Machine-learning estimates, not calculations

{"formula": "CuAu3(110) (Pm-3m)/Na(111) (Im-3m) junction", "xc": "estimated r²SCAN+rVV10", "work of separation [J/m²]": 1.9}